Formula	Space group	System	Theory	Result
Pt$_{4}$Sr$_{2}$GeSi$_{3}$	P$\bar{4}$m2	-	ML-r²SCAN	rms Fermi velocity ⟨v_F²⟩^(1/2) 6.52 ×10⁵ m/s
SrSbF$_{7}$	P$\bar{1}$	at T = 300 K	ML-r²SCAN	median lifetime of heat-carrying phonons 2.41 ps
GaInCdSe$_{4}$	I$\bar{4}$	at T = 300 K	ML-r2SCAN+rVV10	median phonon mean free path for heat conduction 83 nm
W$_{3}$Ta$_{4}$Ti$_{4}$	C2/m	-	ML-r²SCAN	imaginary part of the interband dielectric function at 0.5 eV 135